Rough figures, taken from calculations and perturbed at random

## wurtzite AlN in P6₃mc, S substitutional on N neighboring a Ga substitutional on Al
approximate HSE06 results
association energy for (Ga_Al-S_N)[0] formed from Ga_Al[0] + S_N[0] (energy released on pairing): 0.3 eV

## wurtzite GaN in P6₃mc, missing Ga atom neighboring a Mg substitutional on Ga
approximate HSE06 results
remark: Mg_Ga–v_Ga can rearrange into a lower defect
association energy for (Mg_Ga-v_Ga)[1−] formed from Mg_Ga[1−] + v_Ga[0] (energy released on pairing): 0.14 eV

## theta-Al₂O₃ in C2/m, Mg substitutional on Al neighboring a F substitutional on O
approximate HSE06 results
association energy for (F_O-Mg_Al)[1+] formed from F_O[1+] + Mg_Al[0] (energy released on pairing): 0.18 eV

## low quartz (SiO₂), Li interstitial neighboring a Mg substitutional on Si
approximate HSE06 results
charge-state transition level (0/1−) referenced to the VBM: 2.35 eV

## zinc-blende SiGe in F-43m, P on Ge's site next to interstitial H, an ordered alloy
approximate HSE06 results
association energy for EF = Ev + Eg/2 (energy released on pairing): 1.27 eV

## Si-I, substitutional Bi dopant neighboring a substitutional Bi dopant
approximate HSE06 results
association energy for (Bi_Si-Bi_Si)[1+] formed from Bi_Si[0] + Bi_Si[1+] (energy released on pairing): -0.15 eV

## monoclinic HfO2 in P21/c, C on O's site next to Sr on Hf's site
approximate HSE06 results
association energy for (C_O-Sr_Hf)[4−] formed from C_O[2−] + Sr_Hf[2−] (energy released on pairing): -2.19 eV

## cubic C in Fd3̄m, H interstitial neighboring a substitutional P dopant
approximate HSE06 results
charge-state transition level (1+/0) referenced to the VBM: 1.44 eV

## bixbyite In₂O₃, H interstitial neighboring a Mo substitutional on In
approximate HSE06 results
charge-state transition level (4+/3+) referenced to the VBM: 1.31 eV